Estimated by a model fitted to DFT

With ML-estimated r2SCAN+rVV10, we obtain for Pbcm PbO(100) on P63/mmc LiO(0001) a work of interfacial separation of 0.47 J m-2. With ML-estimated r2SCAN+rVV10, we obtain for Fm-3m GdSb(100) on I-42m Ag2BaGeS4(001) (remark: this method failed a lab check: work of separation) a work of interfacial separation of 0.93 J m-2. With ML-estimated r2SCAN+rVV10, we obtain for P63/mmc CuS(0001) on Cmc21 WP2(021) a work of interfacial separation of 1.35 J m-2. With ML-estimated r2SCAN+rVV10, we obtain for I41/amd Sn(101) on R3m NiS(11-20) a work of interfacial separation of 1.15 J m-2. With ML-estimated r2SCAN+rVV10, we obtain for the orthorhombic Ag2BaSnSe4 (010)/ε-ZnO2H2 (010) interface a work of interfacial separation of 0.75 J m-2. With ML-estimated r2SCAN+rVV10, we obtain for the orthorhombic MgSiN2 (010)/orthorhombic InS (010) interface a work of interfacial separation of 1.11 J m-2. Calculations on Fm-3m Ag(111) on P63/mmc Hf3Al3C5(0001) with ML-estimated r2SCAN+rVV10 yield a work of interfacial separation of 2.65 J m-2. With ML-estimated r2SCAN+rVV10, we obtain for the A15 Nb3Au (111)/orthorhombic Y4C5 (010) interface a work of interfacial separation of 3.92 J m-2. With ML-estimated r2SCAN+rVV10, we obtain for the orthorhombic Cu3Sn (100)/L10 MnPt (101) interface a work of interfacial separation of 3.03 J m-2. With ML-estimated r2SCAN+rVV10, we obtain for the cubic HoTe (100)/defect chalcopyrite ZnIn2Te4 (100) interface (remark: this method failed a lab check: work of separation) a work of interfacial separation of 0.67 J m-2. Calculations on the orthorhombic Hf3AlN (001)/orthorhombic TiSi (001) interface with ML-estimated r2SCAN+rVV10 yield a work of interfacial separation of 2.91 J m-2. With ML-estimated r2SCAN+rVV10, we obtain for the rhombohedral RbLuO2 (10-14)/rhombohedral RbTbSe2 (10-14) interface a work of interfacial separation of 0.65 J m-2.